Estimates, from a fitted model

Columns: ML-estimated fundamental band gap [electronvolts]; ML-estimated energy of formation [eV atom⁻¹]
Ba$_{1.99}$Cu$_{0.01}$CdTeO$_6$, 3.22 -2.27
FeGaCl6, 2.64 -1.21
Cs$_2$PtTe$_8$, 0.79 -0.47
Sr14CdGe3N14, 1.57 -0.81
palladium monochloride (PdCl), 1.51 -0.47
P21/m SnS3, 1.91 -0.48
LiAgCl$_2$, 4.33 -1.35
CsYbSiGeS$_6$, 2.34 -1.30